Estimates for ideal, clean interfaces

- P-6m2 NbN(10-10) on Fdd2 Y3Ge5(001): ML-predicted r2SCAN+rVV10 work of separation 1.45 J/m²